Machine-learning estimates for possibly hypothetical materials (not calculations)

* CaAl₃Ga₄ (P4/mmm): ML-r²SCAN ΔEf -0.18 eV per atom
* C₅H₈ON₂F₄ (C2/c), (11-1) surface plane: ML-r²SCAN+rVV10 E_surf 0.16 J m-2
* amorphous 41.8Bi₂O₃–58.2PbO (mol%): ML-r²SCAN+rVV10 (remark: a learned potential made the glass) formation energy per atom (E_form) -1.22 eV per atom
* amorphous As₄₂Mg₂₇Te₃₁: ML-r²SCAN+rVV10 (remark: a learned potential made the glass) formation energy per atom (E_form) -0.35 eV per atom
* amorphous 49.5TiO₂–40.7GeO₂–9.9Ta₂O₅ (mol%): ML-r²SCAN (remark: a learned potential made the glass) static dielectric constant 14.7
* Tm₃AlO₆ (P-1), (-111) surface plane: ML-r²SCAN (remark: 4f levels left out) valence band maximum below the vacuum level 6.09 eV
* Ru₂Si deposited on InAlP₂(110): ML-r²SCAN specific interfacial energy 0.71 J m-2
* amorphous Si59N41 oxide: ML-r²SCAN+rVV10 (remark: a learned potential made the glass) gravimetric density 2.70 g/cm³
* ScAsO4 (Cmcm), at 300 K: ML-r²SCAN lattice thermal conductivity κ_pure of isotopically pure material 10.9 W m-1 K-1
* CsHf₂(PO₄)₃ (R-3c): ML-r²SCAN static k value 9.3
* SiO₂(100) [P4₃2₁2] with a MnTiO₃(01-12) [R-3] overlayer: ML-r²SCAN+rVV10 (remark: this method failed a lab check) work of separation 2.80 J m-2
* Nb₃In deposited on 4H-SiC(000-1): ML-r²SCAN specific interfacial energy 1.21 J m-2
* K₂HgO₂(001) [I4/mmm] with a Rh(110) [Fm-3m] overlayer: ML-r²SCAN+rVV10 (remark: this method failed a lab check) work of separation 1.12 J m-2
* Sc₃TeSe (P2₁/m), (001) surface plane: ML-r²SCAN WF 3.12 eV
* amorphous Ge14Sb53S22Te11: ML-r²SCAN+rVV10 (remark: a learned potential made the glass) E 28.3 GPa
* Sr₂Nd₆MgGa₆O₂₁ (P-6): ML-r²SCAN (remark: without LO-TO splitting) top zone-centre optical mode 725 1/cm
* amorphous Zr₄₇N₃₀H₂₃ (ρ = 2.895 g/cm³): ML-r²SCAN+rVV10 (remark: a learned potential made the glass) formation energy per atom (E_form) -0.99 eV per atom
* Y₂Ga₄CoCu₂Ni (R3m): ML-r²SCAN estimated Eg 0.00 eV
* Al₅CuSe₄O₄ (I-4): ML-r²SCAN shear modulus 32.0 GPa
* LaNi₂B (P6₂22): ML-r²SCAN plasma frequency ωp 2.40 eV
* As₂TeS₂ (P2₁): ML-HSE estimated Eg 1.74 eV
* SrCa₇Mn₇TiO₂₃ (P1): ML-r²SCAN+U ΔEf -2.67 eV per atom
* Sc4NS2 (Cmmm), (221) surface: ML-r²SCAN WF 2.90 eV
* NaSbSe₂ (R-3m), (0001) surface plane: ML-r²SCAN+rVV10 valence band maximum below the vacuum level 3.11 eV